Machine-learning estimates, not calculations

- C (Fd-3m), Ga occupying one C site adjacent to a single F interstitial: ML-HSE06 (remark: shallow levels aren't counted) transition level above valence band (0/-1) 1.61 eV
- monoclinic ZrO2, Y_Zr substitutional defect paired with a single Te atom replacing O at nearest-neighbour distance: ML-predicted HSE06 (remark: shallow levels aren't counted) +1/-1 ionization level above the VBM 2.14 eV
- alpha-quartz SiO2, Sr on Si's site next to interstitial Cu: ML-HSE06 (remark: shallow levels aren't counted) transition level for 0/-1 relative to the VBM 2.92 eV
- polar orthorhombic HfO2, carbon replacing an oxygen atom next to a P_Hf substitution: ML-HSE06 binding energy (positive if they attract) (C_O(-2) + P_Hf(-1) → C_O–P_Hf(-3)) 0.89 eV
- zircon, ZrSiO4, Cl on O's site next to Mg on Zr's site: estimated HSE06 binding energy of the 0 complex 1.52 eV
- 4H-SiC, nearest-neighbour configuration of the Pd-on-Si substitution and a single Be atom replacing C: estimated HSE06 neutral binding energy 2.19 eV
- α-Al2O3, single C atom replacing Al directly beside a single Cu atom replacing Al: ML-predicted HSE06 (remark: shallow levels aren't counted) position of the +1/0 level above the VBM 1.36 eV
- c-Si, Si interstitial and the Si_i defect side by side: ML-estimated HSE06 binding energy (positive if they attract) (between neutral defects) 3.64 eV
- zinc-blende InP, Re-on-In substitution immediately neighbouring P substituting for In: surrogate HSE06 energy lowering upon pairing, P_In(+1) + Re_In(+1) → P_In–Re_In(+2) 0.3 eV
- Hf0.5Zr0.5O2 in hafnia's polar orthorhombic form, with Hf and Zr in alternate (001) planes, substitutional Ge on the Hf sublattice paired with Se on the O site: ML-predicted HSE06 (remark: shallow levels aren't counted) thermodynamic charge transition level (+8/+6) from the valence band 0.37 eV
- molybdenite (MoS2) (P63/mmc), F on S's site next to Nb on Mo's site: ML-HSE06 binding energy (positive if they attract) (between neutral defects) 1.35 eV
- hexagonal La2O3 (P-3m1), nearest-neighbour pair of O at an interstitial site and one Fe atom in place of a host La atom: estimated HSE06 (remark: shallow levels aren't counted) transition level for +2/+1 relative to the VBM 0.76 eV
- Y2O3, Se_O-V_O pair in the +2 charge state, bixbyite: estimated r2SCAN migration barrier 2.14 eV
- Y3Al5O12 (Ia-3d), bismuth migration by the interstitial mechanism, garnet, charge +5: surrogate HSE06 kinetic barrier to long-range diffusion 1.83 eV
- alpha-quartz GeO2 (P3121), C at a site normally held by O with the Ge monovacancy as its nearest neighbour: ML-HSE06 binding energy evaluated at the host's own trapped hole's level 8.78 eV
- BN (F-43m), Sc on B's site next to Y on B's site: ML-estimated HSE06 binding energy (positive if they attract) (Sc_B(0) + Y_B(+1) → Sc_B–Y_B(+1)) 0.55 eV